| Crystal | Space group | Functional | Result |
|---|---|---|---|
| Ga6CoSi2Pd3 | I4/mcm | ML-r²SCAN | interband contribution to ε2 at 1.25 eV 28.8 |
| BaNiCuSn₂ | I-4m2 | ML-r²SCAN | interband contribution to ε2 at 0.75 eV 18.3 |